Estimated by a model fitted to DFT

| crystal | symmetry | system | method | result |
|---|---|---|---|---|
| HfSiO4 | I41/amd | B on the Si site paired with Sc replacing a Hf atom | estimated HSE06 | E_B (neutral) 1.08 eV |
| zinc-blende GaSb | F-43m | Ag_Ga-In_Ga pair | ML-estimated HSE06 | binding energy at E_F = the valence band's top 0.03 eV |
| diamond cubic Si | Fd-3m | interstitial Si as a nearest neighbour of the Co-on-Si substitution | ML-HSE06 | binding energy (positive if they attract) (Co_Si(-1) + Si_i(0) → Co_Si–Si_i(-1)) 2.04 eV |
| Si2N2O | Cmc21 | Nb on Si's site next to interstitial vanadium (V, which isn't a vacancy) | estimated DFT-HSE06 | binding energy (positive if they attract) (Nb_Si(-1) + vanadium_i(0) → Nb_Si–vanadium_i(-1)) 1.01 eV |
| tetragonal SrTiO3 | I4/mcm | Si_Sr substitutional defect immediately neighbouring a single Be interstitial | ML-estimated HSE06 | binding energy evaluated at mid-gap 0.58 eV |
| Hf0.5Zr0.5O2 in hafnia's polar orthorhombic form, with Hf and Zr in alternate (001) planes | - | one Ti atom in place of a host Zr atom as a nearest neighbour of W substituting for Hf | surrogate HSE06 | energy lowering upon pairing, Ti_Zr(-1) + W_Hf(-3) → Ti_Zr–W_Hf(-4) -0.12 eV |
| diamond | - | N_i-N_i complex | surrogate HSE06 | binding energy (positive if they attract) (N_i(0) + N_i(+1) → N_i–N_i(+1)) 3.87 eV |
| 2H-WSe2 | - | Hf replacing a W atom paired with P at a Se site | estimated HSE06 | fixed-charge binding energy (q = -3) -1.08 eV |